Estimates for ideal, clean interfaces

estimated r²SCAN+rVV10 gives P6/mmm NbAu2(10-10) on P-6m2 TaN(10-11) an interface separation energy of 4.65 J/m2.